Compound, Symmetry, System, Functional, Remark, Result
rhombohedral SnAg2TeO6, R3, -, ML-r²SCAN, without LO-TO splitting, top zone-centre optical mode 662 cm⁻¹
triclinic MoWV4Sn2Sr2O22, P1, -, ML-r²SCAN, -, r2SCAN high-frequency relative permittivity 3.80
amorphous Ti78Sn22 oxide, -, -, ML-r²SCAN, a learned potential made the glass, static dielectric constant ε0 25.7
hexagonal SnMn3Ta2, P63/mmc, -, ML-GGA-PBEsol, -, bulk resistivity at room temperature 149 uOhm cm
"P63/mmc Cd(0001) on Fm-3m MgO(100), fit 2", -, -, ML-r²SCAN+rVV10, this method failed a lab check, work per unit area to separate the interface into two free surfaces 0.51 J m-2
hexagonal MoP(10-10) on top of tetragonal XeIF7(001), -, -, ML-r²SCAN+rVV10 with HSE06 band edges, this method failed a lab check, ΦBn 0.62 eV
monoclinic InZrSc3, C2/m, "neutral scandium vacancy (V_Sc), Sc-rich chemical potentials", ML-r²SCAN, -, formation energy 1.66 eV
SrSn3Te11Ir5, P-1, -, ML-r²SCAN, -, shear elastic modulus 38.9 GPa